* CuAs4O11 [P-1]: ML-r²SCAN and HSE06 electronic polarizability 19.5 Å³ per formula unit
* UNaK₂Cl₆ [Fm-3m]: ML-HSE06 electronic polarizability 25.1 Å³ per formula unit
* YWF5 [C2/c]: ML-r²SCAN+U and HSE06 electronic polarizability 8.6 Å³ per formula unit
* SrNi2O4 [P21/m]: ML-HSE06 electronic polarizability 11.8 Å³ per formula unit
* MoZnTeO₆ [P4/n]: ML-HSE06 electronic polarizability 14.3 Å³ per formula unit
* Bi₄Ir₄Zr₃ [I-42m]: ML-r²SCAN electronic polarizability 51.0 Å³ per formula unit
* VCr₂GaO₆ [P2₁]: ML-HSE06 electronic polarizability 13.4 Å³ per formula unit
* BeZn₂SiHg₂Te₇ [Fmm2]: ML-r²SCAN and r²SCAN+rVV10 electronic polarizability 63.5 Å³ per formula unit
* LiIn(IO3)4 [P-1]: ML-r²SCAN and r²SCAN+rVV10 electronic polarizability 31.2 Å³ per formula unit
* GeW₂S₆ [C2]: ML-HSE06 electronic polarizability 32.0 Å³ per formula unit
* V₂LiS₅ [Cmc2₁]: ML-HSE06 electronic polarizability 25.6 Å³ per formula unit
* Sr₂CS₂Cl₂ [C2/m]: ML-r²SCAN and HSE06 electronic polarizability 18.7 Å³ per formula unit
* TaBa₂Li₃N₄ [C2/c]: ML-HSE06 electronic polarizability 21.0 Å³ per formula unit
* Zr₃YF₁₅ [R-3c]: ML-r²SCAN electronic polarizability 20.7 Å³ per formula unit
* AlLa₃Se₆ [Cmc2₁]: ML-HSE06 electronic polarizability 42.9 Å³ per formula unit
* SnSr₄P₄ [P4₂/nmc]: ML-r²SCAN and r²SCAN+rVV10 electronic polarizability 41.2 Å³ per formula unit
* CaMg6MnO8 [P4/mmm]: ML-r²SCAN+U and HSE06 electronic polarizability 17.0 Å³ per formula unit
* Na2ZrAgF7 [Pnma]: ML-HSE06 electronic polarizability 10.5 Å³ per formula unit
* Sn₂Ca₃O₇ [Cmc2₁]: ML-PBEsol+U electronic polarizability 18.5 Å³ per formula unit
* Nb₂HfZnO₈ [P2]: ML-r²SCAN electronic polarizability 19.2 Å³ per formula unit
* Al₇LiSrO₁₂ [P2₁/c]: ML-HSE06 electronic polarizability 20.8 Å³ per formula unit
* SnAsF₇ [P-1]: ML-r²SCAN and r²SCAN+rVV10 electronic polarizability 10.0 Å³ per formula unit
* ZnSrOSe [R3m]: ML-HSE06 electronic polarizability 10.7 Å³ per formula unit
* ZnSi₂ [P4₃2₁2]: ML-r²SCAN electronic polarizability 8.4 Å³ per formula unit
* HoSr₂PO₆ [Fm-3m]: ML-HSE06 electronic polarizability 13.1 Å³ per formula unit
* LiK₂H₆N₃ [R3m]: ML-r²SCAN electronic polarizability 10.9 Å³ per formula unit
* Co₂Na₄RbKF₁₂ [Immm]: ML-HSE06 electronic polarizability 17.6 Å³ per formula unit
* Ba3Ti2Ge3Te3O22 [P1]: ML-r²SCAN electronic polarizability 45.6 Å³ per formula unit
* BaBiBS4 [P-1]: ML-r²SCAN and r²SCAN+rVV10 electronic polarizability 25.0 Å³ per formula unit
* KLaGeSe4 [P21]: ML-HSE06 electronic polarizability 28.4 Å³ per formula unit
* VTa₂Ba₃O₉ [P-3m1]: ML-HSE06 electronic polarizability 28.2 Å³ per formula unit
* CdAg₂F₄ [Cmmm]: ML-r²SCAN electronic polarizability 10.3 Å³ per formula unit